Approximate values from a learned model (not simulated directly)

Y<sub>2</sub>Ni<sub>2</sub>Ge (space group Cmmm, No. 65) was studied in ML-DFT (r2SCAN), where its maximum ρλ over the transport axes equals 24.3 ×10⁻¹⁶ Ω m². Within ML-DFT (r2SCAN), KGa12Ir8Se3 (space group P31m) is found to have a maximum ρλ over the transport axes of 182 ×10⁻¹⁶ Ω m². YSb4B4 (space group P42/nmc) was studied in ML-DFT (r2SCAN), where its maximum ρλ over the transport axes equals 48.4 ×10⁻¹⁶ Ω m². Sr8TiFe6Au (space group Cmmm) was studied in ML-DFT (r2SCAN), where its maximum ρλ over the transport axes equals 80 ×10⁻¹⁶ Ω m². Within ML-DFT (r2SCAN), Ru2MoIn (space group R-3m) is found to have a maximum ρλ over the transport axes of 24.8 ×10⁻¹⁶ Ω m². Sr<sub>3</sub>Rh (space group Cmcm, No. 63) was studied in ML-r²SCAN+rVV10, where its maximum ρλ over the transport axes equals 36.6 ×10⁻¹⁶ Ω m². BaSrCoGa (space group R3m, No. 160) was studied in ML-r²SCAN+rVV10, where its maximum ρλ over the transport axes equals 70 ×10⁻¹⁶ Ω m². Within ML-DFT (r2SCAN), Sc<sub>5</sub>Ru<sub>4</sub>Au (space group P4/mmm, No. 123) is found to have a maximum ρλ over the transport axes of 14.0 ×10⁻¹⁶ Ω m².